Machine-learning estimates, not calculations

{"formula": "anatase (TiO2)", "case": "As dopant on a Ti site next to a Ta dopant on a Ti site (As_{Ti}–Ta_{Ti})", "xc": "ML-estimated HSE", "complex binding energy ((As_{Ti}-Ta_{Ti})^+2 formed from As_{Ti}^+1 + Ta_{Ti}^+1, isolated defects minus complex) [eV]": 0.01}